Machine-learning estimates (not calculations):

Q: What does ML-r2SCAN with HSE06 band edges give for LuSi on β-Ga2O3(001) (remark: this method failed a lab check)?
A: The n-type SBH is -0.1 eV.

Task: estimate the ML-r2SCAN with HSE06 band edges result for Ni2In3 on CdTe(110) (remark: this method failed a lab check).
Answer: n-type SBH 0.2 eV

Task: estimate the ML-r2SCAN with HSE06 band edges result for Ti3AlC2 on Si(110) (remark: this method failed a lab check).
Answer: n-type SBH 0.4 eV

Q: What does ML-r2SCAN with HSE06 band edges give for Ti3Cu4/4H-SiC(000-1) (remark: this method failed a lab check)?
A: The n-type SBH is 1.1 eV.

Task: estimate the ML-r2SCAN with HSE06 band edges result for Mo3Ga on InP(001) (remark: this method failed a lab check).
Answer: n-type SBH 0.4 eV

Task: estimate the ML-r2SCAN with HSE06 band edges result for PtTe2/4H-SiC(0001) (remark: this method failed a lab check).
Answer: n-type SBH 0.9 eV

Task: estimate the ML-r2SCAN with HSE06 band edges result for WN/InP(110) (remark: this method failed a lab check).
Answer: n-type SBH 0.2 eV

Q: What does ML-r2SCAN with HSE06 band edges give for AuSn/InAlAs2(001) (remark: this method failed a lab check)?
A: The n-type SBH is 0.6 eV.

Task: estimate the ML-r2SCAN with HSE06 band edges result for ScPd/InAs(001) (remark: this method failed a lab check).
Answer: n-type SBH -0.6 eV

Task: estimate the ML-r2SCAN with HSE06 band edges result for Pd2B/c-BN(110) (remark: this method failed a lab check).
Answer: n-type SBH 2.6 eV

Q: What does ML-r2SCAN with HSE06 band edges give for Pd3B/F-terminated diamond(001) (remark: this method failed a lab check)?
A: The n-type SBH is 1.4 eV.

Task: estimate the ML-r2SCAN with HSE06 band edges result for NbCrN/InGaAs2(001) (remark: this method failed a lab check).
Answer: n-type SBH -0.2 eV

Q: What does ML-r2SCAN with HSE06 band edges give for BaSi/AlN(0001) (remark: this method failed a lab check)?
A: The n-type SBH is 1.8 eV.

Q: What does ML-r2SCAN with HSE06 band edges give for TiSb/BP(110) (remark: this method failed a lab check)?
A: The n-type SBH is 1.1 eV.

Q: What does ML-r2SCAN with HSE06 band edges give for ZrGe2 on AlGaN2(0001) (remark: this method failed a lab check)?
A: The n-type SBH is 1.5 eV.

Task: estimate the ML-r2SCAN with HSE06 band edges result for ErGa3 on SiGe(110) (remark: this method failed a lab check; 4f levels left out).
Answer: n-type SBH 0.7 eV